These calculated values have been blurred a little, so none is exact.

For Al<sub>C</sub>-H<sub>i</sub> in C (carbon) (Fd-3m), we find the approximate DFT-HSE06 binding energy (positive if they attract) (between neutral defects) to be about 3.6 eV.
For the binding energy (positive if they attract) (between neutral defects) of O<sub>C</sub>-H<sub>i</sub> in 3C-carborundum, approximate DFT-HSE06 yields 2.26 eV.
Within the approximate DFT-HSE06 approximation, the binding energy (positive if they attract) (between neutral defects) for C on Si's site next to interstitial Li in alpha-quartz SiO2 (P3221) (remark: C_Si–Li_i can rearrange into a lower defect) takes the value about 1.51 eV.
Question: For Se<sub>P</sub>-V<sub>In</sub> in zinc-blende indium(III) phosphide (remark: Se_P–v_In can rearrange into a lower defect; v_In(0) can rearrange into a lower defect; the host may rearrange around v_In(0); v_In can rearrange into a lower defect), what is the binding energy (positive if they attract) (between neutral defects) in approximate DFT-HSE06? Answer: about 1.0 eV.
For a system consisting of H<sub>i</sub>-N<sub>i</sub> in diamond cubic elemental silicon (Fd-3m), the approximate DFT-HSE06 binding energy (positive if they attract) (between neutral defects) is about 3.07 eV.
Entry for Al<sub>Si</sub>-Te<sub>Si</sub> in diamond cubic elemental silicon (Fd-3m): approximate DFT-HSE06 binding energy (positive if they attract) (between neutral defects) = 1.7 eV.
With exchange and correlation described by approximate DFT-HSE06, the binding energy (positive if they attract) (between neutral defects) for Zn<sub>Al</sub>-Zr<sub>Al</sub> in sapphire (aluminium oxide) is about 5.90 eV.
Entry for Hf<sub>In</sub>-Sn<sub>In</sub> in InGaZnO<sub>4</sub> (indium gallium zinc oxide) (P2/m, long-range-ordered alloy): approximate DFT-HSE06 binding energy (positive if they attract) (between neutral defects) = about 0.1 eV.
Q: What is the approximate DFT-HSE06 binding energy (positive if they attract) (between neutral defects) for Si<sub>Ga</sub>-Zr<sub>Ga</sub> in monoclinic gallia? A: 0.05 eV.
As for Si on Ga's site next to Si on Ga's site in InGaZnO4 (P2/m, an ordered alloy), the binding energy (positive if they attract) (between neutral defects) with approximate DFT-HSE06 comes out at -0.32 eV.
Approximate DFT-HSE06 | V<sub>S</sub>-V<sub>S</sub> in 2H-molybdenum(IV) sulfide (P6<sub>3</sub>/mmc) | binding energy (positive if they attract) (between neutral defects) | -0.29 eV
According to approximate DFT-HSE06, the binding energy (positive if they attract) (between neutral defects) for Se<sub>As</sub>-Te<sub>As</sub> in zinc-blende gallium(III) arsenide equals about -0.24 eV.
Approximate DFT-HSE06 | C<sub>B</sub>-S<sub>N</sub> in c-boron nitride (remark: C_B–S_N(0) can rearrange into a lower defect; C_B–S_N can rearrange into a lower defect) | binding energy (positive if they attract) (between neutral defects) | 2.7 eV
Note that the approximate DFT-HSE06 binding energy (positive if they attract) (between neutral defects) for C<sub>Si</sub>-Li<sub>i</sub> in α-quartz silicon dioxide (remark: C_Si–Li_i can rearrange into a lower defect) is about 1.99 eV.
